Approximate values: calculated results with some random noise added.

[approximate DFT-HSE06] The binding energy (energy released on pairing) for (Ge_Al-Sc_Al) (q = -1) formed from Ge_Al (q = -1) + Sc_Al (q = 0) for Ge on Al's site next to Sc on Al's site in wurtzite AlN (P63mc) is 0.14 eV.
Approximate DFT-HSE06 binding energy (energy released on pairing) for EF at midgap for zirconium at the aluminum position complexed with oxygen at the nitrogen position in aluminum nitride: -0.17 eV.
The short answer is that the approximate DFT-HSE06 binding energy (energy released on pairing) for EF at the VBM for Mo on W's site next to N on Se's site in 2H-WSe2 (P63/mmc) is about -0.8 eV.
Using approximate DFT-HSE06, we find that the binding energy (energy released on pairing) for EF at midgap for lutetium at the hafnium position complexed with lanthanum at the hafnium position in monoclinic hafnium oxide is about 0.1 eV.
Modelling nitrogen at the oxygen position complexed with fluorine at the oxygen position in cubic scandium oxide with approximate DFT-HSE06, one finds that the binding energy (energy released on pairing) for (F_O-N_O) (q = +1) formed from F_O (q = +1) + N_O (q = 0) is about -0.03 eV.
If you need the binding energy (energy released on pairing) for (Ga_Si-Cu_i) (q = -2) formed from Ga_Si (q = -1) + Cu_i (q = -1) for copper in an interstitial position complexed with gallium at the silicon position in quartz (silica) (P3221, trigonal) (remark: the host may rearrange around Ga_Si–Cu_i(-2); the host may rearrange around Cu_i(-1)), approximate DFT-r2SCAN gives about -0.20 eV.
As for nickel in an interstitial position complexed with a substitutional tin impurity in silicon (remark: Sn_Si–Ni_i(0) is lower with its parts further apart), the binding energy (energy released on pairing) for (Sn_Si-Ni_i) (q = 0) formed from Sn_Si (q = 0) + Ni_i (q = 0) with approximate DFT-r2SCAN comes out at -0.28 eV.
Using approximate DFT-HSE06, we find that the binding energy (energy released on pairing) for (Hf_Si-P_Si) (q = -1) formed from Hf_Si (q = 0) + P_Si (q = -1) for phosphorus at the silicon position complexed with hafnium at the silicon position in alpha-quartz silica (remark: Hf_Si–P_Si(-1) has rearranged away from the named sites; the host may rearrange around Hf_Si–P_Si(-1)) is about 1.24 eV.
At the approximate PBE0 level, the binding energy (energy released on pairing) for (Ca_Al-F_O) (q = -2) formed from Ca_Al (q = -1) + F_O (q = -1) for fluorine at the oxygen position complexed with calcium at the aluminum position in corundum (alumina) is 0.9 eV.
If you need the binding energy (energy released on pairing) for (Al_Ge-Ga_Ge) (q = -1) formed from Al_Ge (q = 0) + Ga_Ge (q = -1) for Al on Ge's site next to Ga on Ge's site in rutile GeO2 (P42/mnm), approximate DFT-HSE06 gives about 0.34 eV.
With approximate PBE0, the binding energy (energy released on pairing) for (Al_Y-Si_Y) (q = -1) formed from Al_Y (q = 0) + Si_Y (q = -1) for silicon at the yttrium position complexed with aluminum at the yttrium position in cubic yttrium oxide is 0.17 eV.
Here the binding energy (energy released on pairing) for (C_O-W_Hf) (q = +5) formed from C_O (q = +3) + W_Hf (q = +2) for tungsten at the hafnium position complexed with carbon at the oxygen position in baddeleyite-type hafnium oxide (remark: C_O–W_Hf(+5) has rearranged away from the named sites; C_O–W_Hf can rearrange into a lower defect) is given by approximate DFT-r2SCAN as -0.4 eV.
